Surrogate-model predictions

estimated r2SCAN+rVV10 run on R-3m B6P(10-11) on Pbcn Rh2S3(010) finished: work of separation = 3.02 J/m²
estimated r2SCAN+rVV10 run on Pd(100) covered by V6Si5(110) finished: work of separation = 4.63 J/m²